The following values are all machine-learning estimates of the named functional's results, rather than calculations or measurements. Some random noise has been added.

The estimated DFT (r2SCAN) prediction for the segregation energy (energy change on moving the dopant from inside the semiconductor to its most stable interface site) of Cu at an interstitial site at the TiSb/Si(001) interface (remark: an idealized interface) is -1.2 eV.
Result for As on the Si sublattice at the boundary between Si(001) and a film of Ni<sub>4</sub>B<sub>3</sub> (relaxed from COD 1510942) (remark: an idealized interface), estimated DFT (r2SCAN) level, segregation energy (negative when the best interface site is more stable than a site inside the semiconductor): about -1.0 eV.
The estimated DFT (r2SCAN) result for the interface segregation energy of the N_i defect at an interface site in the ScGa<sub>3</sub>/Si(110) stack (remark: an idealized interface) is -2.8 eV.
The estimated DFT (r2SCAN) number for the dopant segregation energy (positive if the dopant prefers the semiconductor interior to every interface site) of a single H interstitial at the boundary between Ge(110) and a film of TiSi<sub>2</sub> (C54) (remark: an idealized interface) is about -0.7 eV.
